formula; functional; remark; static dielectric constant
amorphous As23Ge7Se67S3; ML-r2SCAN; a learned potential made the glass; 9.5